Output of a DFT surrogate for real and hypothetical materials:

[ML-r²SCAN+rVV10] Ir(111) on Nb2C(01−11) (anti-CdI2 structure) (remark: this method failed a lab check): interfacial work of separation = 4.82 J/m²
[ML-r²SCAN+rVV10] two-layer InSiCl₃ slab (remark: this method failed a lab check): work of adhesion = 0.189 J/m²
[ML-r²SCAN with HSE06's shift] a-Si₂₆.₈Al₆.₂Y₃.₇O₅₃.₂N₁₀.₁ (remark: a learned potential made the glass; this method failed a lab check): estimated Eg (Tauc) = 5.67 eV
[ML-DFT (r2SCAN)] Hf-Co-Al compound Hf₂CoAl₃ (P6₃/mmc), (0001) slab: workfunction = 3.83 eV
[ML-r²SCANh] KBe₂P₃O₁₀ (C2/c) (remark: without LO-TO splitting): top zone-centre optical mode = 1310 cm-1
[ML-r²SCAN+rVV10] barium indium chloride Ba₃InCl₂ (C2/m): plasma energy = 1.44 eV
[ML-DFT (r2SCAN)] neodymium platinum germanide NdPtGe (I4₁md): enthalpy of formation = -1.19 eV/atom
[ML-DFT (r2SCAN)] iron beryllium silicide FeBe₂Si (F-43m): incompressibility = 154 GPa